Output of a DFT surrogate for real and hypothetical materials (not first-principles results):

* Bi3O2Sn2Sr5 in I4/mmm, No. 139: ML-r2SCAN+rVV10 hydrostatic bulk modulus 42 GPa
* Ba4Cu2BPS7O3 in P-1, at 300 K: ML-r²SCAN frequency below which heat is carried (90%) 112 cm-1
* scandium(III) sulfide in R-3, No. 148: ML-r²SCAN elastic constant (C11) 123 GPa
* CoN6Na3O12 in R-3, No. 148: ML-r2SCAN+U isochoric specific heat at 298 K 0.910 J/(g K)